# Properties predicted by machine learning

Calculations on tetragonal Hf5NiP6N8 (space group #111) with ML-DFT-r2SCAN yield a modulus of elasticity in shear of 98 GPa.
With ML-r2SCAN+rVV10, we obtain for tetragonal rubidium barium europium chloride (Rb2BaEuCl6) (space group #139) a m_h* of 22.8 m_0.
With ML-r2SCAN+rVV10, we obtain for Pbcn MgNb2O6(010) on Pnna BiTaO4(110) (remark: this method failed a lab check) a work of separation W_sep of 1.38 J/m².
With ML-DFT-r2SCAN, we obtain for a Ca3Ir gate on a-SiO2 (remark: a learned potential made the glass) an unrelaxed W_sep of 2.44 J/m².
Calculations on tetragonal potassium lead vanadium oxide (KPbVO5) (space group #129) with ML-DFT-r2SCAN yield a m_e* of 0.87 m_0.
With ML-r2SCAN+rVV10 with HSE06 band edges, we obtain for the trigonal CaMg2Sb2 (0001)/cubic Gd2O3 (110) heterointerface (remark: 4f levels left out) a valence band offset E_v(CaMg2Sb2) − E_v(Gd2O3) of 3.78 eV.
Calculations on Na2GaIO6 (space group P21/c) (at 300 K) with ML-DFT-r2SCAN yield an isotopically pure κ_ph of 5.2 W/mK.
With ML-r2SCAN+rVV10 with HSE06 band edges, we obtain for Imm2 Cu2GeTe3(010) on P6222 CrSi2(10-10) (remark: this method failed a lab check) a barrier height Φ_Bn of 1.11 eV.